Estimates, from a fitted model

# ML-estimated Debye characteristic temperature [kelvins]; ML-estimated enthalpy of formation [eV/atom]
AgSn2 is 161, -0.02
Cu3LaRu4S12 is 342, -0.72
Ta2V3.6Si0.4 is 348, -0.19
cubic AgMgP [F-43m, #216] is 320, -0.42
As6Be3CeLi3Zn3 is 352, -0.59
S2SnV is 278, -0.85
GeNi2 is 339, -0.31
Li2B2Se7 is 202, -0.50
ScNb2Mo is 296, -0.07
RhBi3 is 141, -0.16
Hf3RuSn7 is 239, -0.43
SmSi6Sn6 is 290, -0.10
hexagonal Laves phase Os2Yb is 228, -0.23
Mn4PtYb is 285, -0.36
Ta0.2Ir0.8Mn2 is 382, -0.27
Cu3Ru4BO12 is 500, -1.20